All values below are estimates from a machine-learned model of what the named method would give, not calculations or measurements. Some random noise has been added.

Within the ML-estimated hybrid DFT (HSE06) approximation, the neutral-interstitial binding energy for interstitial Al attached to the vacancy-dopant cluster In3V in Si takes the value about 2.3 eV.
In ML-estimated hybrid DFT (HSE06), the attachment energy (one extra neutral interstitial joining a neutral cluster, positive if bound) associated with the Mn interstitial added to the vacancy-dopant cluster Zn2V in diamond-cubic germanium is 2.4 eV.
Q: What is the ML-estimated hybrid DFT (HSE06) pairing energy (neutral pair from neutral constituents, > 0 is attractive) for a F_{Ge}-Cu_{i} pair in zinc-blende SiGe (chemically ordered alloy)? A: about 2.4 eV.
The ML-estimated hybrid DFT (HSE06) data give the total binding energy (energy released on assembling the neutral cluster from isolated neutral defects) for a monovacancy with one Ga and one Si substituted in its first shell in diamond-cubic Ge (Fd-3m) as 0.1 eV.
What does ML-estimated hybrid DFT (HSE06) give for the capture energy (drop in energy on adding one neutral interstitial to the neutral cluster) of interstitial Co attached to a vacancy whose nearest neighbours include one N in diamond cubic Si (Fd-3m)? 3.6 eV.
Using ML-estimated hybrid DFT (HSE06), we find that the interstitial binding energy (relative to the existing neutral cluster and a distant neutral interstitial, positive if bound) for the Zn interstitial bound to a monovacancy with one As substituted in its first shell in Ge (germanium) is about 4.6 eV.
